Surrogate-model predictions

We ran ML-predicted r2SCAN+rVV10 on a cubic TiIr$_3$(100)/cubic ZrIr$_3$(100) stack and found that its W$_{sep}$ is 7.5 J/m^2.
When P3121 Te(10-10) on Pmn21 Te2SO7(010) is calculated with ML-predicted r2SCAN+rVV10, the W$_{sep}$ is 0.2 J/m^2.
We ran ML-predicted r2SCAN+rVV10 on P6/mmm HfB2(0001) on P63/mmc Co(0001) and found that its W$_{sep}$ is 4.9 J/m^2.
When a tetragonal SrMoO$_4$(101)/zircon-type NbBO$_4$(100) stack is calculated with ML-predicted r2SCAN+rVV10, the W$_{sep}$ is 0.8 J/m^2.
When a hexagonal AuSn(10$\bar{1}$0)/cubic NaF(100) stack is calculated with ML-predicted r2SCAN+rVV10 (remark: this method failed a lab check: work of separation), the W$_{sep}$ is 0.3 J/m^2.
We ran ML-predicted r2SCAN+rVV10 on a cubic RhSi(111)/hexagonal BaAg$_5$(0001) stack and found that its W$_{sep}$ is 2.4 J/m^2.
We ran ML-predicted r2SCAN+rVV10 on a bcc Ta(111)/B2 PrMg(110) stack and found that its W$_{sep}$ is 2.8 J/m^2.
When a hexagonal Ru$_7$B$_3$(10$\bar{1}$0)/tetragonal WSi$_2$(001) stack is calculated with ML-predicted r2SCAN+rVV10, the W$_{sep}$ is 4.6 J/m^2.
We ran ML-predicted r2SCAN+rVV10 on a rutile IrO$_2$(110)/α-V$_3$S(110) stack and found that its W$_{sep}$ is 4.2 J/m^2.
When the rock salt-structured NbN(110)/Cu(111) interface is calculated with ML-predicted r2SCAN+rVV10 (remark: this method has passed no lab check, and failed one on pairs that react), the W$_{sep}$ is 2.9 J/m^2.
When a hexagonal Li$_3$As(0001)/antifluorite Na$_2$Te(111) stack is calculated with ML-predicted r2SCAN+rVV10, the W$_{sep}$ is 0.4 J/m^2.
We ran ML-predicted r2SCAN+rVV10 on a SiO$_2$(100) [I$\bar{4}$2d]/cubic HfO$_2$(110) stack and found that its W$_{sep}$ is 3 J/m^2.